According to ML-r2SCAN and r2SCAN+rVV10, Te3S2 in #9 has a static dielectric constant of 23.6.
According to ML-r2SCAN and r2SCAN+rVV10, BaLaAgS3 in Cmcm has a static dielectric constant of 14.9.